1. non-crystalline boron silicon oxynitride (Si/(B+Si) = 0.46, N/(N+O) = 0.65): ML-DFT (r2SCAN) (remark: a learned potential made the glass) static dielectric constant 5.67
2. C8H34Al2N6O16P4 (P-1), (001) surface plane: ML-r2SCAN+rVV10 ionization potential 6.11 eV
3. WRh3 in contact with 3C-SiC(100): ML-r2SCAN with HSE06 band edges (remark: this method failed a lab check) electron barrier 0.76 eV
4. junction between NaTaO3 and K0.5Na0.5Ta0.5Nb0.5O3, coherently strained to (001)-oriented SrZr0.25Sn0.75O3: an ML model of a dielectric-dependent hybrid + SOC (remark: this method failed a lab check) hole barrier from the first layer into the second -0.13 eV
5. Ti4Cl2N3 (P-3m1): ML-DFT (r2SCAN) formation energy -1.81 eV per atom
6. SrN6(001) [Fddd]/WSe2(0001) [P63/mmc] interface: ML-r2SCAN+rVV10 with HSE06 band edges valence offset (film less substrate) -2.45 eV
7. BaSr3Ni2H12O12 (P63): ML-r2SCAN+U formation energy -1.73 eV per atom
8. Cu10SnGeSb2 (P-31m): ML-DFT (r2SCAN) bulk modulus 109 GPa
9. amorphous Zr oxynitride with 29% N: ML-r2SCAN with HSE06's shift (remark: a learned potential made the glass; this method failed a lab check) predicted Tauc gap 3.36 eV
10. P6/mmm ThIr5(0001) on P-4m2 InGaSb2(100) [zincblende (110)]: ML-r2SCAN+rVV10 with HSE06 band edges (remark: this method failed a lab check) electron barrier -0.08 eV
11. NaAl4As3P8 (P1): ML-r2SCAN+rVV10 bulk modulus 52 GPa
12. Ba35ZnO36 (P1): ML-DFT (r2SCAN) hole mass 2.73 m_e
13. Ba3Sc3Ge2TaO14 (P321): ML-DFT (r2SCAN) (remark: without LO-TO splitting) highest zone-center phonon frequency 825 cm⁻¹
14. Zr2Cr3Si (P63/mmc), (0001) surface plane: ML-RPBE adsorption energy of O by RPBE -2.16 eV
15. interface between Ir(111) and WO3(−101): ML-r2SCAN+rVV10 with HSE06 band edges electron barrier 0.08 eV
16. TiCu6Ga6 (Immm): ML-DFT (r2SCAN) resistivity at 300 K 18.4 μΩ cm
17. Ag2CdSiSe4 (I-42m): ML-r2SCAN+rVV10 predicted band gap 0.74 eV
18. ZrNi2Ga in contact with CdS(0001): ML-r2SCAN with HSE06 band edges (remark: this method failed a lab check) electron barrier -0.34 eV
19. Bi(0001) on Zr-ended SrZrO3(101) (orthorhombic perovskite structure): ML-r2SCAN+rVV10 with HSE06 band edges electron barrier 2.61 eV
20. HfW2 in contact with β-Ga2O3(100): ML-r2SCAN with HSE06 band edges (remark: this method failed a lab check) electron barrier 0.23 eV
21. La3Au on a ZrO2 substrate: ML-DFT (r2SCAN) (remark: a learned potential made the glass) unrelaxed work of separation 3.77 J/m²
22. Nb(110) on CdF2(111) (fluorite structure): ML-r2SCAN+rVV10 with HSE06 band edges electron barrier 0.17 eV
23. a-Co0.65B0.17P0.09Fe0.09: ML-DFT (r2SCAN) (remark: a learned potential made the glass; the modulus is about 15% above a fully relaxed glass's) Young's modulus 176 GPa
24. Cu3InO6 (Cmmm): ML-r2SCAN+U and HSE06 electronic permittivity 8.9
25. KCa8Cu7F32 (Cmmm), (010) surface, from the bulk band edges: ML-hybrid DFT (HSE06) ionization potential 8.02 eV
26. amorphous Si76Al15Mo9 oxide: ML-r2SCAN with HSE06's shift (remark: a learned potential made the glass; this method failed a lab check) predicted Tauc gap 4.71 eV
27. FrHg2F7 (Cmmm): ML-hybrid DFT (HSE06) predicted band gap 0.00 eV
28. Hg5Al2 (P4/mmm), (112) surface plane: ML-RPBE adsorption energy of CO by RPBE -0.16 eV
29. SrCa6Mg3Rh3O19 (P21/c): ML-DFT (r2SCAN) mean lattice thermal conductivity with one isotope of each element at 300 K by the Boltzmann equation in r2SCAN 3.10 W/(m K)
30. AlInAs2(100) [P-4m2] [zincblende (110)]/MgH2(110) [P42/mnm] interface, lattice match 2: ML-r2SCAN+rVV10 with HSE06 band edges valence offset (film less substrate) 2.59 eV
31. two-layer LiReO2Cl4 slab: ML-r2SCAN+rVV10 (remark: this method failed a lab check) work of separation 0.218 J/m²
32. Sr2AlTiSi2O9F (P1), at a temperature of 300 K: ML-DFT (r2SCAN) isotopically pure lattice thermal conductivity 3.02 W/(m K)